Q: What does ML-r2SCAN+rVV10 give for NiAl(110)/SiO2(111) (α-cristobalite structure) (remark: this method failed a lab check)?
A: The work of separation is 0.66 J/m².

Q: What does ML-r2SCAN+rVV10 give for Au2 Pt1 Sn8(021) (C2/m)?
A: The work function is 4.34 eV.

Q: What does ML-r2SCAN with HSE06's shift give for melt-quenched amorphous (HfO2)0.895(Lu2O3)0.05(Ta2O5)0.039(La2O3)0.017 (remark: a learned potential made the glass; this method failed a lab check)?
A: The predicted Tauc gap is 5.23 eV.

Q: What does ML-r2SCAN+U give for Ba6 F30 Ni8 Sr1 (Immm)?
A: The formation energy is -3.22 eV/atom.

Q: What does ML-HSE06 give for C2 O6 Y1 Yb1 (P-1)?
A: The predicted band gap is 2.62 eV.

Q: What does ML-r²SCAN give for an amorphous SiO2–HfO2 dielectric stack incorporating a layer of B–Tl–O with cation fractions of 50% B and 50% Tl (remark: a learned potential made the glass; this method failed a lab check; the HfO2 is largely crystalline)?
A: The threshold shift is -0.925 V.

Task: estimate the ML model of the study of adsorption in HSE06 (starting from r2SCAN's structures) result for Fe1 Mg1 O4 Sc1(110) (Imma).
Answer: adsorption energy of O by HSE06 2.77 eV

Q: What does ML-r2SCAN+rVV10 with HSE06 band edges give for GeSe monolayer in contact with Ag(111) (remark: this method failed a lab check)?
A: The electron barrier is 0.84 eV.

Q: What does ML-HSE06 give for Au3 Se2 Sn2 V1 (Cmm2)?
A: The predicted band gap is 0.00 eV.

Task: estimate the ML-r²SCAN result for Al1 Mg1 Nb1 O5 (Cc).
Answer: formation energy -3.03 eV/atom

Q: What does ML-r2SCAN+rVV10 give for tetragonal CuAu(101) deposited on rhombohedral Sb2Te3(0001) (remark: this method failed a lab check)?
A: The work of separation is 0.86 J/m².

Task: estimate the ML-r²SCAN result for ordered Mg0.25Zn0.75(10-12) (P63/mmc).
Answer: adsorption energy of O by r2SCAN -0.88 eV